Estimates for ideal, clean interfaces

- cubic LaZn(110)/cubic iridium(110) junction: ML-r²SCAN+rVV10 W_sep 4.54 J/m^2